Rough figures, taken from calculations and perturbed at random.

For the (Mg_Ga + V_Ga) complex in 3C-GaP (remark: Mg_Ga–v_Ga can rearrange into a lower defect), the approximate DFT-r2SCAN lowest energy found relative to the nearest-neighbour configuration for defects 5.45 Å apart in charge state -4 is -0.1 eV.
Turning to the (Li_Ga + Zn_Ga) complex in beta-Ga₂O₃ (No. 12), the approximate DFT-HSE06 pair binding energy for (Li_Ga-Zn_Ga)¹⁻ from Li_Ga⁰ + Zn_Ga¹⁻ (energy cost of separating the pair) amounts to 0.08 eV.
For the pair binding energy for neutral defects (energy cost of separating the pair) for the (Ga_Al + Ge_Al) complex in sapphire (Al₂O₃), the approximate DFT-HSE06 value is about 0.14 eV.
Q: What is the approximate DFT-HSE06 migration energy in the (0 0 1) plane for K migration by the interstitial mechanism in ZnO (P63mc, wurtzite, charge +1)? A: about 0.41 eV.
Checked the approximate r²SCAN with HSE06 band edges n-type barrier height for GaSb(100) covered by ScCo (remark: this method failed its lab check) and got 0.59 eV.
With exchange and correlation described by approximate DFT-HSE06, the pair binding energy for neutral defects (energy cost of separating the pair) for the (Hf_Al + Sc_Al) complex in wurtzite AlN is about 0.19 eV.
Note on Bi in place of Ge or Si at the interface of Ge on Si(001) (1.69×10¹⁴ per cm²): ΔE_seg (bulk Ge → interface) with approximate DFT-r2SCAN is -0.11 eV.
System: vacancy-assisted diffusion of substitutional Si on Ge sites in rutile GeO₂ (No. 136, q = -4); functional: approximate DFT-r2SCAN; migration barrier ΔE_m in all three dimensions (upper limit): about 2.62 eV.
Next is vacancy-assisted diffusion of substitutional Be on B sites in zinc blende BN (No. 216, q = -4) (remark: The guest and the vacancy have formal charges of one sign, so they may repel, and be kept together only by the definition), where approximate DFT-r2SCAN puts the max. E_TS over solute jumps at about 1.82 eV.
With the approximate DFT-r2SCAN functional, the metastable E(2-/1-) - E_VBM for the (B_Si + V_N) complex in beta-Si₃N₄ (remark: B_Si–v_N(-2) has rearranged away from the named sites) works out to about 3.9 eV.
Checked the approximate DFT-r2SCAN ΔE_seg (bulk Ge → interface) for substitutional Sb on Ge or Si sites at the Ge/Si(111) interface (1.95×10¹⁴ per cm²) and got -0.18 eV.
Approximate r²SCAN+rVV10 with HSE06 band edges puts the conduction band step from Cu₂SnS₃ to ZnS for the F4̄3m ZnS(110)/Cc Cu₂SnS₃(010) interface at about 1.08 eV.
Estimated conduction band step from Ge to Cu₂CdGeSe₄ for the I4̄2m Cu₂CdGeSe₄(001)/Fd3̄m Ge(100) interface (approximate r²SCAN+rVV10 with HSE06 band edges): -0.55 eV.
In the case of a bilayer with PtTeS on top of MoSeS (remark: this method failed a lab check: barrier for holes), the valence band step from PtTeS to MoSeS from approximate r²SCAN+rVV10 with HSE06 band edges is 0.11 eV.
With approximate DFT-r2SCAN, the max. E_TS over solute jumps for vacancy-assisted diffusion of substitutional O on N sites in rock salt TiN (No. 225) is 2.9 eV.
The predicted pair binding energy for neutral defects (energy cost of separating the pair) for the (In_Ga + P_N) complex in wurtzite GaN, using approximate DFT-HSE06, is about 0.3 eV.
If approximate DFT-HSE06 is used for the (N_O + Na_Zn) complex in zincite (ZnO), the resulting metastable E(1-/0) - E_VBM is about 0.58 eV.
The short answer is that the approximate DFT-r2SCAN bulk-to-interface segregation energy ΔE_seg (GaAs bulk reference) for Sc in place of Ga or In at the interface of In0.25Ga0.75As on GaAs(001) (0.78×10¹⁴ per cm²) is about -0.28 eV.
